Surrogate-model predictions

Task: estimate the surrogate HSE06 result for a F_O substitution paired with a Na atom occupying a Hf site in monoclinic HfO2.
Answer: binding energy (positive if they attract) (between neutral defects) 5.63 eV

Q: What does surrogate HSE06 give for P on Zn's site next to a vacancy of O in InGaZnO4 (space group P2/m) (an ordered alloy)?
A: The energy lowering upon pairing, P_Zn(+1) + v_O(+2) → P_Zn–v_O(+3) is 0.23 eV.

Q: What does estimated HSE06 give for a nearest-neighbor pair of a Cr interstitial and Ta substituting for Zr in baddeleyite (ZrO2)?
A: The binding energy (Fermi level at the conduction band's bottom) is 0.5 eV.

Q: What does surrogate HSE06 give for a nearest-neighbor pair of a H atom at an interstitial site and Au substituting for C in 4H-SiC?
A: The binding energy of the 0 complex is 1.98 eV.

Task: estimate the ML-HSE06 result for Si on Ge's site next to interstitial Na in alpha-quartz GeO2 (space group P3121).
Answer: binding energy (positive if they attract) (Si_Ge(0) + Na_i(-1) → Si_Ge–Na_i(-1)) 0.37 eV

Q: What does estimated HSE06 give for a Mn atom at an interstitial site beside a vacant O site in monoclinic Ga2O3?
A: The stabilization energy of the pair in v_O(0) + Mn_i(0) → v_O–Mn_i(0) is 0.59 eV.

Q: What does estimated HSE06 give for a complex of one Zn atom in place of a host Al atom and interstitial O at nearest-neighbour separation in wurtzite AlN (space group P63mc)?
A: The charge-neutral pair binding energy is 0.65 eV.